Surrogate-model predictions

ML-estimated HSE06 gives Ge on Si's site next to Sn on Si's site in beta-Si3N4 (P63/m) a binding energy (positive if they attract) (Fermi level at mid-gap) of -0.09 eV.
surrogate HSE06 predicts that B on Si's site next to interstitial N in diamond cubic Si (Fd-3m) has a binding energy (positive if they attract) (Fermi level at the valence band's top) of 1.24 eV.
ML-estimated HSE06 predicts that the Ag–Ge complex (Ag$_{\mathrm{C}}$–Ge$_{\mathrm{Si}}$) in 4H-SiC (P6$_3$mc) has a binding energy (positive if they attract) (Ag_C(-2) + Ge_Si(0) → Ag_C–Ge_Si(-2)) of 0.11 eV.
surrogate HSE06 gives the Na–Ta complex (Na$_{\mathrm{Hf}}$–Ta$_{\mathrm{Hf}}$) in o-HfO$_2$ (Pca2$_1$) a binding energy (positive if they attract) (Fermi level at the host's own trapped hole's level) of 0.16 eV.
ML-estimated HSE06 gives the Cl–vacancy complex (Cl$_{\mathrm{N}}$–V$_{\mathrm{N}}$) in wurtzite GaN a binding energy (positive if they attract) (Cl_N(0) + v_N(+1) → Cl_N–v_N(+1)) of 1.31 eV.
estimated HSE06 gives a vacancy of Si next to interstitial Cu in alpha-quartz SiO2 (P3221) a binding energy (positive if they attract) (v_Si(-3) + Cu_i(+1) → v_Si–Cu_i(-2)) of 5.61 eV.
estimated HSE06 gives the Be–Ti complex (Be$_{\mathrm{Zr}}$–Ti$_{\mathrm{Hf}}$) in HfZrO$_4$ (Pc) (an ordered alloy) a binding energy (positive if they attract) (Be_Zr(+1) + Ti_Hf(+1) → Be_Zr–Ti_Hf(+2)) of 0.43 eV.
surrogate HSE06 predicts that the Mg–Y complex (Mg$_{\mathrm{Zn}}$–Y$_{\mathrm{In}}$) in InGaZnO$_4$ (P2/m) (an ordered alloy) has a binding energy (positive if they attract) (between neutral defects) of 0.02 eV.